| compound | symmetry | case | functional | remark | charge-state transition level (0/1−) under the CBM [eV] |
|---|---|---|---|---|---|
| cubic gallium phosphide (GaP) | #216 | C-for-P substitution (CP) | ML-HSE06 | further charges may be stable | 2.22 |
| orthorhombic BaLaAuTeSe2 | #63 | Sb-for-Te substitution (SbTe) | ML-HSE06 | further charges may be stable | 1.40 |
| triclinic NaMg2Si3O8(OH) | #2 | vacant H site (VH) | ML-HSE06 | further charges may be stable | 5.07 |
| wurtzite-derived Mg2PN3 | - | Cr-for-Mg substitution (CrMg) | ML-r2SCAN with HSE06 band edges | further charges may be stable | 1.19 |